# Output of a DFT surrogate for real and hypothetical materials (not simulated directly)

crystal  space group  case  method  remark  result
bilayer WSe2  -  -  ML-r2SCAN+rVV10  this method failed a lab check  interlayer separation energy 0.35 J/m²
PbGe2O6  P21212  temperature: 300  ML-DFT (r2SCAN)  -  isotopically pure average lattice thermal conductivity at 300 K (r2SCAN, BTE) 9 W m-1 K-1